Estimated by a model fitted to DFT

* tetragonal FePt(100) grown on cubic PbTiO3(110): ML-estimated r2SCAN+rVV10 (remark: this method failed a lab check: work of separation) W_sep 1.75 J m⁻²
* hexagonal MoP(10-10) grown on hexagonal BN(0001): ML-estimated r2SCAN+rVV10 (remark: this method failed a lab check: work of separation) W_sep 0.43 J m⁻²
* cubic ScAs(100) grown on tetragonal Zr2Si(101): ML-estimated r2SCAN+rVV10 W_sep 1.72 J m⁻²
* cubic ThTe(110) grown on rhombohedral La4Ti3O12(10-14): ML-estimated r2SCAN+rVV10 (remark: this method failed a lab check: work of separation) W_sep 1.6 J m⁻²
* P-3m1 Zr5Te6(10-10) on Fm-3m Li2S(111): ML-estimated r2SCAN+rVV10 (remark: this method failed a lab check: work of separation) W_sep 0.26 J m⁻²
* orthorhombic TiSi(110) grown on monoclinic HgCdO2(100): ML-estimated r2SCAN+rVV10 (remark: this method failed a lab check: work of separation) W_sep 2.51 J m⁻²
* monoclinic Te2O5(001) grown on orthorhombic YScO3(110): ML-estimated r2SCAN+rVV10 W_sep 1.78 J m⁻²
* Pm-3m Sc3InN(111) on Fm-3m RbCl(100): ML-estimated r2SCAN+rVV10 (remark: this method failed a lab check: work of separation) W_sep 0.72 J m⁻²